Properties predicted by machine learning (not calculations):

Formula; Space group; System; Theory; Remark; Result
amorphous Ge0.42Sn0.32Zn0.24In0.02O1.75; -; -; ML-r²SCAN+rVV10; a learned potential made the glass; density 5.4 g/cm3
monolayer Bi2Te3 on Pb(111); -; -; ML-r²SCAN+rVV10 with HSE06 band edges; this method failed a lab check; barrier height ΦBn -0.8 eV
monoclinic hafnium nickel silicide Hf2Ni2Si3; C2/c; -; ML-r²SCAN; -; electrical resistivity at 300 K 43 μΩ·cm
TlGaPbSe2S; P-1; -; ML-r²SCAN; -; isotropic average of the lattice thermal conductivity tensor at 300 K without isotopic disorder (phonon Boltzmann equation, r2SCAN meta-GGA) 0.5 W/(m·K)
cubic Ag2O(100)/oP10-CrB4(101); -; -; ML-r²SCAN+rVV10; this method failed a lab check; work of separation 3.1 J/m2
InAlAs (In content 43.75%)/InAlAs (In content 6.25%) grown on AlAs0.375Sb0.625(001); -; -; ML-HSE06 + SOC; this method failed a lab check; CBO (In0.0625Al0.9375As − In0.4375Al0.5625As) 0.1 eV
FrAgPuS3; Cmcm; -; ML-r²SCAN+rVV10; -; electron effective mass m* 8 m_0
bilayer NbPd2SSe; -; -; ML-r²SCAN+rVV10; this method failed a lab check; work of separation 0.40 J/m2
ScBi3Te3S3; P21/m; -; ML-r²SCAN and r²SCAN+rVV10; -; high-frequency relative permittivity 15
amorphous Si0.66Sc0.29La0.05O1.83; -; -; ML-HSE; a learned potential made the glass; predicted band gap including tail states 5.7 eV
BaCaTe2; P-1; -; ML-r²SCAN and r²SCAN+rVV10; -; high-frequency relative permittivity 5.7
film of cubic Nb3Sn(110) on SiO2(100) (P41212); -; -; ML-r²SCAN+rVV10 with HSE06 band edges; this method failed a lab check; barrier height ΦBn 2.8 eV
CdFe2S4; Cccm; (011) surface; ML-r²SCAN; -; E_vac − E_VBM 6.2 eV
triclinic Sn2Al3BaK2F25; P-1; -; ML-r²SCAN; -; effective mass of a hole (m*h) 27 m_0
BaP; P212121; -; ML-r²SCAN+rVV10; -; electron effective mass m* 0.8 m_0
Bi; R-3m; dilute Co solute; ML-r²SCAN+rVV10; -; solution energy referenced to the solute's elemental chemical potential 2.3 eV